Compound  Symmetry  Theory  Elastic constant (C66) [GPa]
CoLaMg2Ba  P4/mmm  ML-DFT (r2SCAN)  16.4